gadolinium molybdenum oxide (Gd5Mo2O12) (No. 12), (101)-oriented surface by ML-r2SCAN meta-GGA → γ_surf 1.01 J/m^2
As4Ba2Si (No. 122) by ML-r2SCAN meta-GGA → modulus of elasticity in shear 21.5 GPa
MgHoAlTiO6 (R3) by ML-r2SCAN meta-GGA → formation energy -3.44 eV atom⁻¹
(001)-oriented Ba2H6O6Pd surface (No. 14), from the bulk band edges by ML-HSE06 hybrid DFT → valence band maximum below the vacuum level 5.22 eV